{"formula": "K2CuP2O7", "sg": "P-421m", "case": "P_K–K_P double antisite, charge: 0", "xc": "ML-r2SCAN+U", "E_f (close antisite pair) [eV]": 5.96}
{"formula": "Ta12Sn3As", "sg": "P4/mmm", "case": "Ta_As–As_Ta double antisite, charge: 0", "xc": "ML-r2SCAN", "E_f (close antisite pair) [eV]": 0.15}
{"formula": "SrY2Si3O10", "sg": "P21/m", "case": "Sr_Y–Y_Sr double antisite, charge: 0", "xc": "ML-r2SCAN", "E_f (close antisite pair) [eV]": 1.58}
{"formula": "Ta3Al", "sg": "Pm-3n", "case": "Al_Ta–Ta_Al double antisite, charge: 0", "xc": "ML-r2SCAN", "E_f (close antisite pair) [eV]": -0.06}
{"formula": "Y5P2N12", "sg": "C2/m", "case": "P_Y–Y_P double antisite, charge: 0", "xc": "ML-r2SCAN", "E_f (close antisite pair) [eV]": 4.47}
{"formula": "Hg4Te3Se", "sg": "R3m", "case": "Hg_Te–Te_Hg double antisite, charge: 0", "xc": "ML-r2SCAN+rVV10", "E_f (close antisite pair) [eV]": 1.62}
{"formula": "MgHfO3", "sg": "I4/mcm", "case": "Hf and Mg on each other's sites, charge: 0", "xc": "ML-r2SCAN", "E_f (close antisite pair) [eV]": 0.83}
{"formula": "Ba2CaMoO6", "sg": "Fm-3m", "case": "Mo_Ca–Ca_Mo double antisite, charge: 0", "xc": "ML-r2SCAN+U", "E_f (close antisite pair) [eV]": 2.73}